YSnPO [#129]; ML-r2SCAN; ε″ (interband, 0.75 eV): 3.5
Ca4IrFe3 [#25]; ML-r2SCAN; ε″ (interband, 0.75 eV): 26
KSn3Te4 [F222]; ML-r2SCAN+rVV10; ε″ (interband, 0.75 eV): 6
La5Si2Bi2 [#64]; ML-r2SCAN+rVV10; ε″ (interband, 0.75 eV): 22
ScMgAuZn [#216]; ML-r2SCAN; ε″ (interband, 0.75 eV): 47
Zr3TiC2 [#160]; ML-r2SCAN; ε″ (interband, 0.75 eV): 36
V2Ir2Pd [#127]; ML-r2SCAN; ε″ (interband, 0.75 eV): 58
GeAuZn2 [P4/mmm]; ML-r2SCAN; ε″ (interband, 0.75 eV): 52
LaRuRhGa [#47]; ML-r2SCAN; ε″ (interband, 0.75 eV): 22
TaZn6Cu15Pd6Au [#123]; ML-r2SCAN; ε″ (interband, 0.75 eV): 62
Ho3Cu4Sn4 [#71]; ML-r2SCAN; ε″ (interband, 0.75 eV): 21
LaBaGa [#12]; ML-r2SCAN; ε″ (interband, 0.75 eV): 36
Sr2Cu2Sn3 [#12]; ML-r2SCAN; ε″ (interband, 0.75 eV): 38
GaRu2Al10 [Cmcm]; ML-r2SCAN; ε″ (interband, 0.75 eV): 36
TiGa12 [#204]; ML-r2SCAN; ε″ (interband, 0.75 eV): 116
FeIrPdAl [#216]; ML-r2SCAN; ε″ (interband, 0.75 eV): 27
Sr2Pd2Bi3 [Cmcm]; ML-r2SCAN+rVV10; ε″ (interband, 0.75 eV): 31
HfZr2C2Te [#194]; ML-r2SCAN; ε″ (interband, 0.75 eV): 40
Tb2Tc3Ga [R-3m]; ML-r2SCAN; ε″ (interband, 0.75 eV): 67
Ba3Sr6Ca [#11]; ML-r2SCAN; ε″ (interband, 0.75 eV): 38
Ba2MgAu3Sn4 [#115]; ML-r2SCAN; ε″ (interband, 0.75 eV): 28
HfTi8Fe4Si3 [P-62m]; ML-r2SCAN; ε″ (interband, 0.75 eV): 47
CaLa2Mg6 [#191]; ML-r2SCAN; ε″ (interband, 0.75 eV): 55
MoMgSi2 [#129]; ML-r2SCAN; ε″ (interband, 0.75 eV): 12
Y16Al7Zn29Cu4Si3Au21 [P-4m2]; ML-r2SCAN; ε″ (interband, 0.75 eV): 55
ScNi3Ge2 [C2/m]; ML-r2SCAN; ε″ (interband, 0.75 eV): 53
La10Nb5Au6Cl4 [#1]; ML-r2SCAN; ε″ (interband, 0.75 eV): 36
Pt2AuAl [#139]; ML-r2SCAN; ε″ (interband, 0.75 eV): 17
YIr6Ge3Si [#187]; ML-r2SCAN; ε″ (interband, 0.75 eV): 30
PrRh2Sb2 [#129]; ML-r2SCAN; ε″ (interband, 0.75 eV): 33
Nb5Rh4Ir [#123]; ML-r2SCAN; ε″ (interband, 0.75 eV): 27
Ni9Ge2S2 [#157]; ML-r2SCAN; ε″ (interband, 0.75 eV): 52